Surrogate-model predictions

rutile tin dioxide in P4$_2$/mnm, Sn-Ni pair (Sn$_{\mathrm{i}}$–Ni$_{\mathrm{i}}$) by estimated HSE06 -> binding energy (positive if they attract) (Ni_i(+1) + Sn_i(+2) → Ni_i–Sn_i(+3)) -0.28 eV